crystalline Cd3AlC4 on top of amorphous zirconia; ML-r2SCAN meta-GGA (remark: a learned potential made the glass); unrelaxed W_sep 1.8 J m⁻²
AlSi on top of amorphous alumina, with 2 O/nm² at the interface; ML-r2SCAN meta-GGA (remark: a learned potential made the glass); unrelaxed W_sep 2.3 J m⁻²
crystalline AgPt on top of amorphous hafnium oxide; ML-r2SCAN meta-GGA (remark: a learned potential made the glass); unrelaxed W_sep 0.9 J m⁻²
crystalline V3TaN4 on top of amorphous zirconia; ML-r2SCAN meta-GGA (remark: a learned potential made the glass); unrelaxed W_sep 2.1 J m⁻²
Ru3Pt on top of amorphous silica; ML-r2SCAN meta-GGA (remark: a learned potential made the glass); unrelaxed W_sep 0.7 J m⁻²
crystalline titanium nitride on top of amorphous zirconia; ML-r2SCAN meta-GGA (remark: a learned potential made the glass); unrelaxed W_sep 2.0 J m⁻²
crystalline Mo3TiN4 on amorphous HfSiO4; ML-r2SCAN meta-GGA (remark: a learned potential made the glass); unrelaxed W_sep 1.2 J m⁻²
Ta3Ir on amorphous Al2O3; ML-r2SCAN meta-GGA (remark: a learned potential made the glass); unrelaxed W_sep 3.0 J m⁻²
crystalline TaWN2 on top of amorphous zirconia; ML-r2SCAN meta-GGA (remark: a learned potential made the glass); unrelaxed W_sep 1.4 J m⁻²
crystalline CrGaN2 on amorphous Al2O3; ML-r2SCAN meta-GGA (remark: a learned potential made the glass); unrelaxed W_sep 1.6 J m⁻²
CrSi3 on top of amorphous alumina; ML-r2SCAN meta-GGA (remark: a learned potential made the glass); unrelaxed W_sep 1.3 J m⁻²
Ni3Ir on top of amorphous silica; ML-r2SCAN meta-GGA (remark: a learned potential made the glass); unrelaxed W_sep 0.8 J m⁻²
largely disordered BeTa on top of amorphous alumina, with 7 O/nm² at the interface; ML-r2SCAN meta-GGA (remark: a learned potential made the glass); unrelaxed W_sep 2.0 J m⁻²
Tc3W on amorphous ZrO2 with 2 O/nm² between them; ML-r2SCAN meta-GGA (remark: a learned potential made the glass); unrelaxed W_sep 2.9 J m⁻²
Cu3Al on top of amorphous zirconia; ML-r2SCAN meta-GGA (remark: a learned potential made the glass); unrelaxed W_sep 1.5 J m⁻²
Rh3Ti on amorphous ZrO2; ML-r2SCAN meta-GGA (remark: a learned potential made the glass); unrelaxed W_sep 2.4 J m⁻²
Ni3Co on top of amorphous zirconia; ML-r2SCAN meta-GGA (remark: a learned potential made the glass); unrelaxed W_sep 2.0 J m⁻²
largely disordered Al3Hf on amorphous HfO2 with 2 O/nm² between them; ML-r2SCAN meta-GGA (remark: a learned potential made the glass); unrelaxed W_sep 2.8 J m⁻²
yttrium antimonide on top of amorphous zirconia; ML-r2SCAN meta-GGA (remark: a learned potential made the glass); unrelaxed W_sep 2.0 J m⁻²
Ta3Ni on top of amorphous hafnium oxide; ML-r2SCAN meta-GGA (remark: a learned potential made the glass); unrelaxed W_sep 3.3 J m⁻²
Al3Mg on amorphous ZrO2; ML-r2SCAN meta-GGA (remark: a learned potential made the glass); unrelaxed W_sep 2.0 J m⁻²
Mn3Sr on amorphous Al2O3; ML-r2SCAN meta-GGA (remark: a learned potential made the glass); unrelaxed W_sep 2.0 J m⁻²
Os3Cr on amorphous HfO2; ML-r2SCAN meta-GGA (remark: a learned potential made the glass); unrelaxed W_sep 2.5 J m⁻²
HfTl on top of amorphous alumina; ML-r2SCAN meta-GGA (remark: a learned potential made the glass); unrelaxed W_sep 0.9 J m⁻²
Nb3Ni on amorphous HfO2 with 4.5 O/nm² between them; ML-r2SCAN meta-GGA (remark: a learned potential made the glass); unrelaxed W_sep 3.3 J m⁻²
Zn3Ta on amorphous Al2O3; ML-r2SCAN meta-GGA (remark: a learned potential made the glass); unrelaxed W_sep 0.9 J m⁻²
AgAu on top of amorphous zirconia; ML-r2SCAN meta-GGA (remark: a learned potential made the glass); unrelaxed W_sep 0.6 J m⁻²
Ni3Pd on top of amorphous silica; ML-r2SCAN meta-GGA (remark: a learned potential made the glass); unrelaxed W_sep 0.6 J m⁻²
crystalline Ti3V on amorphous Al2O3 with 2 O/nm² between them; ML-r2SCAN meta-GGA (remark: a learned potential made the glass); unrelaxed W_sep 3.8 J m⁻²
largely disordered CdPt on top of amorphous alumina; ML-r2SCAN meta-GGA (remark: a learned potential made the glass); unrelaxed W_sep 1.4 J m⁻²
IrAl on top of amorphous silica; ML-r2SCAN meta-GGA (remark: a learned potential made the glass); unrelaxed W_sep 1.0 J m⁻²
crystalline Nb3Ni on amorphous Al2O3 with 4.5 O/nm² between them; ML-r2SCAN meta-GGA (remark: a learned potential made the glass); unrelaxed W_sep 2.5 J m⁻²